Machine-learning estimates, not calculations

At the surrogate r2SCAN+rVV10 level, cubic OsSi(110) on top of tetragonal Bi₂MgO₆(110) shows a work of separation (WoS) of 5.1 J/m^2.

According to surrogate r2SCAN+rVV10, tetragonal Hf₂Si(001) on top of cubic HfRu(100) has a work of separation (WoS) of 5.9 J/m^2.

At the surrogate r2SCAN+rVV10 level, Pm-3m Ba3SnO(111) on Pc Ag2ZnSiS4(010) (remark: this method failed a lab check: work of separation) shows a work of separation (WoS) of 1.4 J/m^2.

At the surrogate r2SCAN+rVV10 level, hexagonal TaB₂(0001) on top of tetragonal La₂O₂Te(103) (remark: this method failed a lab check: work of separation) shows a work of separation (WoS) of 1.7 J/m^2.

According to surrogate r2SCAN+rVV10, rhombohedral RbHoSe₂(0001) on top of hexagonal CdS(0001)A has a work of separation (WoS) of 0.3 J/m^2.

According to surrogate r2SCAN+rVV10, hexagonal WB₂(0001) on top of cubic InTe(111) has a work of separation (WoS) of 2.3 J/m^2.

At the surrogate r2SCAN+rVV10 level, Pm-3m TiRe(100) on Fm-3m AcH2(111) shows a work of separation (WoS) of 2.6 J/m^2.

According to surrogate r2SCAN+rVV10, trigonal HfTe₂(0001) on top of cubic Pt(111) has a work of separation (WoS) of 1.2 J/m^2.

According to surrogate r2SCAN+rVV10, hexagonal RhTe(101̄1) on top of trigonal Ta₂C(011̄1) has a work of separation (WoS) of 2.6 J/m^2.

According to surrogate r2SCAN+rVV10, R-3m Bi2Te2S(0001) on Pnnm FeSe2(010) has a work of separation (WoS) of 0.3 J/m^2.

At the surrogate r2SCAN+rVV10 level, Fm-3m Au(111) on Fd-3m Y2Ti2O7(100) (remark: this method failed a lab check: work of separation) shows a work of separation (WoS) of 0.7 J/m^2.

At the surrogate r2SCAN+rVV10 level, tetragonal PdHg(101) on top of cubic YNi₂(111) shows a work of separation (WoS) of 2.8 J/m^2.

According to surrogate r2SCAN+rVV10, cubic PdCu₃(100) on top of cubic CsAu(100) (remark: this method failed a lab check: work of separation) has a work of separation (WoS) of 1.5 J/m^2.

According to surrogate r2SCAN+rVV10, TaN(112̄0) (P6̄m2) on top of cubic NbRh₃(100) has a work of separation (WoS) of 4.3 J/m^2.